Throughout this document, values are a machine-learned model's estimates of what the named functional would produce, not calculations or measurements. Some random noise has been added.

At the surrogate HSE06 level, the binding energy of the complex (energy released on pairing) for neutral pair from neutral constituents for the Hf_i-Ti_i associate in silicon (Si) is 1.08 eV.
With exchange and correlation described by surrogate HSE06, the vacancy-dopant cluster binding energy (amount by which the neutral cluster lies below all its isolated neutral parts) for the vacancy-dopant cluster CBiV in α-germanium is 1.99 eV.
Entry for Hf on Si's site next to interstitial Sc in zinc-blende SiGe (F-43m, an ordered alloy): surrogate HSE06 binding energy Eb (positive = bound) for neutral defects = about 1.84 eV.
Method: surrogate HSE06; property: binding energy for neutral pair from neutral constituents (positive if bound); structure: the palladium-cadmium pair (PdGe–CdGe) in diamond-cubic Ge; value: 0.79 eV.
If you need the binding energy (positive if they attract) (between neutral defects) for Ba on Ge's site next to interstitial Cr in zinc-blende SiGe (F-43m, an ordered alloy), surrogate HSE06 gives 2.72 eV.
Within surrogate HSE06, the pair binding energy for neutral pair from neutral constituents (positive means attraction) for the lithium-tungsten pair (Li_Si–W_i) in diamond cubic Si (Fd-3m, No. 227) comes to about 2.6 eV.
When one Fe atom in an interstitial position trapped by the Sn2V complex in Si is treated with surrogate HSE06, the capture energy (drop in energy on adding one neutral interstitial to the neutral cluster) is 2.28 eV.
Applied to an interstitial H atom added to the Se3V complex in silicon-I, surrogate HSE06 gives the incremental binding energy (separate cluster and interstitial minus the combined complex, all neutral) as 3.0 eV.
Turning to the vacancy-centred BiBV cluster in Si-I, the surrogate HSE06 cluster binding energy (isolated neutral vacancy and dopants minus the neutral cluster) amounts to about 2.8 eV.
